Q: What does ML-r²SCAN+U give for triclinic iron tin fluoride (FeSnF4) [P-1] (remark: without LO-TO splitting)?
A: The highest optical phonon frequency at Γ is 454 cm-1.

Task: estimate the ML-r²SCAN with HSE06 band edges result for a S substitutional on N in monoclinic magnesium niobium nitride (Mg2NbN3) [C2/c] (remark: further charges may be stable).
Answer: ε(+1/0) − Ev 2.16 eV

Q: What does ML-DFT (r2SCAN) give for monoclinic plutonium cobalt silicide (PuCo2Si2) [C2/m]?
A: The shear modulus is 85 GPa.

Q: What does ML-DFT (r2SCAN) give for monoclinic Ca-Ru-Pt-Ag compound CaRuPtAg2 [Cm]?
A: The ωp is 3.92 eV.

Q: What does ML-r²SCAN+rVV10 give for monoclinic Ag6Cd5Po12Si3Te4 [C2/c] (remark: without LO-TO splitting)?
A: The highest optical phonon frequency at Γ is 363 cm-1.

Task: estimate the ML-DFT (r2SCAN) result for a WZr/a-ZrO2 gate stack (remark: a learned potential made the glass).
Answer: work per unit area to separate the interface without relaxation 3.81 J m-2

Q: What does ML-r²SCAN with HSE06 band edges give for a native Cs interstitial in monoclinic Cs3Mn2O20Rb2Tc3 [C2] (growth conditions giving the lowest defect formation energy) (remark: further charges may be stable)?
A: The ΔHf (EF = E_VBM + Eg/2) is 0.37 eV.

Q: What does ML-DFT (r2SCAN) give for monoclinic radium osmium oxide (Ra2Os3O8) [C2/m]?
A: The formation enthalpy is -1.66 eV atom⁻¹.

Q: What does ML-DFT (r2SCAN) give for a (111)-oriented surface of orthorhombic Hf-Pt compound HfPt2 [Cmcm]?
A: The surface energy is 1.81 J m-2.

Task: estimate the ML-r²SCAN+rVV10 with HSE06 band edges result for the YNiBi (100)/Rb2P3 (011) heterojunction.
Answer: valence band offset (YNiBi relative to Rb2P3) 1.04 eV

Q: What does ML-DFT (r2SCAN) give for amorphous Si0.63La0.22Mg0.15O0.73N0.67 (remark: a learned potential made the glass)?
A: The zero-frequency dielectric constant is 12.5.

Q: What does ML-r²SCAN+rVV10 with HSE06 band edges give for a Pb (111) contact to 1L-PbI2 (remark: this method failed a lab check)?
A: The Schottky barrier height for electrons is -0.30 eV.

Task: estimate the ML-BEEF-vdW, on RPBE's structures result for the (111) surface of O [Fm-3m].
Answer: ΔE_COOH* (BEEF-vdW) -0.29 eV

Q: What does ML-r²SCAN+U give for tetragonal AgCrINiO5 [P4/nmm] (at a temperature of 300 K)?
A: The lattice thermal conductivity κl in the absence of isotopic disorder is 3.6 W/m·K.

Q: What does ML-r²SCAN+rVV10 give for tetragonal MoO2 (101) on a RuO2 (100) substrate (remark: this method failed a lab check)?
A: The ideal work of separation is 3.62 J m-2.

Task: estimate the ML-r²SCAN+rVV10 result for Pd (111) on a HfB12 (111) substrate (remark: this method failed a lab check).
Answer: ideal work of separation 4.81 J m-2

Q: What does ML-r²SCAN+rVV10 give for amorphous TiO2–La2O3–Ta2O5 (77.3 mol% TiO2, 14.7 mol% La2O3, 8 mol% Ta2O5) (remark: a learned potential made the glass)?
A: The material density is 5.28 g cm⁻³.

Q: What does ML-r²SCAN+rVV10 give for Cu3Au (100) on an AlGaN2 (010) [wurtzite (10-10)] substrate (remark: this method failed a lab check)?
A: The ideal work of separation is 2.35 J m-2.

Task: estimate the ML-DFT (r2SCAN) result for monoclinic nickel osmium antimonide (NiOsSb4) [C2/m].
Answer: electrical resistivity at 300 K 40.1 micro-ohm cm

Q: What does an ML model of the study of adsorption in HSE06 (starting from r²SCAN's structures) give for a (001)-oriented surface of orthorhombic nickel selenide (Ni7Se4) [P21212]?
A: The CO adsorption energy (HSE06) is -1.39 eV.

Task: estimate the ML-r²SCAN+rVV10 result for NiSi (011) on a BaSe (100) substrate (remark: this method failed a lab check).
Answer: ideal work of separation 0.87 J m-2

Q: What does ML-DFT (r2SCAN) give for KLiLaTaO5 [P4/nmm]?
A: The shear modulus is 43.9 GPa.

Q: What does ML-DFT (r2SCAN) give for GdHo2Sb2O8 [Cm]?
A: The formation enthalpy is -2.83 eV atom⁻¹.

Task: estimate the ML-DFT (r2SCAN) result for hexagonal lithium hydride (LiH) [P63/mmc].
Answer: ε_elec from r2SCAN 3.44